RbAu₃SnGe₂Te₆ (space group P3, no. 143) by ML-r2SCAN+rVV10 => shear modulus 9.5 GPa
Y₁₂Nb₁₀C₁₁Se₉ (space group P4/mmm, no. 123) by ML-DFT-PBEsol => shear modulus 78 GPa
Y2ZrN2 (space group P-3m1) by ML-r2SCAN+rVV10 => shear modulus 52 GPa
La2IrZn3 (space group Cm) by ML-DFT-r2SCAN => shear modulus 17.8 GPa
Cu2MgRe2Cl12 (space group P2) by ML-r2SCAN+rVV10 => shear modulus 10.3 GPa
Mg12Ni5Se3O16 (space group Ama2) by ML-r2SCAN+U => shear modulus 80 GPa
Ca2HfNi3 (space group Pnnm) by ML-DFT-r2SCAN => shear modulus 30.1 GPa
ScNiBC (space group P4/nmm, no. 129) by ML-DFT-r2SCAN => shear modulus 109 GPa
Cu₃GeTaNb₂O₁₁ (space group P1, no. 1) by ML-DFT-r2SCAN => shear modulus 63 GPa
Ba-La-Cu compound BaLa₅Cu₄ (space group P4/mmm, no. 123) by ML-DFT-r2SCAN => shear modulus 15.6 GPa
Ag-Hf-Fe compound AgHf₃Fe₄ (space group P4/mmm, no. 123) by ML-DFT-r2SCAN => shear modulus 52 GPa
lutetium ruthenium vanadium oxide (Lu₈RuV₇O₃₂) (space group C2, no. 5) by ML-DFT-r2SCAN => shear modulus 58 GPa
Ba2La2Sb3 (space group I4/mmm) by ML-r2SCAN+rVV10 => shear modulus 18.9 GPa
MgZr5P6 (space group C2/m) by ML-DFT-PBEsol => shear modulus 76 GPa
CaMgNiCu2 (space group I-4m2) by ML-DFT-r2SCAN => shear modulus 26.7 GPa
Tm-Ga-Cu compound Tm₂Ga₂Cu (space group Immm, no. 71) by ML-DFT-r2SCAN => shear modulus 54 GPa